Machine-learning estimates, not calculations

Compound & Functional & Remark & Result \\
\hline
Pm-3m NiAl(110) on Fm-3m Ca(100) & ML-r²SCAN+rVV10 & - & work per unit area to separate the interface into two free surfaces 1.9 J m-2 \\
Pm-3m TmIn3(110) on Pmmn TaNi3(010) & ML-r²SCAN+rVV10 & - & work per unit area to separate the interface into two free surfaces 3.6 J m-2 \\
YMg(111) deposited on V$_{2}$AlC(0001) & ML-r²SCAN+rVV10 & - & work per unit area to separate the interface into two free surfaces 2.7 J m-2 \\
P63/mmc Re(10-10) on P-3m1 La2O3(0001) & ML-r²SCAN+rVV10 & this method failed a lab check: work of separation & work per unit area to separate the interface into two free surfaces 1.6 J m-2 \\
CoPt(100) deposited on Pt(111) & ML-r²SCAN+rVV10 & - & work per unit area to separate the interface into two free surfaces 4.3 J m-2 \\
corundum-structured Ga$_{2}$O$_{3}$(11$\bar{2}$0)/CuPd(110) interface & ML-r²SCAN+rVV10 & this method failed a lab check: a work of adhesion's change between two substrates & reversible work per unit area to separate the interface into two free surfaces 1.4 J m-2 \\
Zr$_{5}$Al$_{3}$C(10$\bar{1}$0) deposited on ScPt$_{3}$(100) & ML-r²SCAN+rVV10 & - & work per unit area to separate the interface into two free surfaces 5.1 J m-2 \\
VRh$_{3}$(110) deposited on BaNbO$_{3}$(100) & ML-r²SCAN+rVV10 & - & work per unit area to separate the interface into two free surfaces 2.6 J m-2 \\
Ag(111) on MoC(10−11) (tungsten carbide structure) & ML-r²SCAN+rVV10 & this method has passed no lab check, and failed one on pairs that react & reversible work per unit area to separate the interface into two free surfaces 2.4 J m-2 \\
ZrTe(10$\bar{1}$0) deposited on FeP$_{2}$(101) & ML-r²SCAN+rVV10 & this method failed a lab check: work of separation & work per unit area to separate the interface into two free surfaces 1.6 J m-2 \\
BaCu$_{2}$Se$_{2}$(001) deposited on AlN(10$\bar{1}$0) & ML-r²SCAN+rVV10 & - & work per unit area to separate the interface into two free surfaces 1.5 J m-2 \\
I41md NbP(101) on Cm B4C(010) & ML-r²SCAN+rVV10 & this method failed a lab check: work of separation & work per unit area to separate the interface into two free surfaces 3.3 J m-2 \\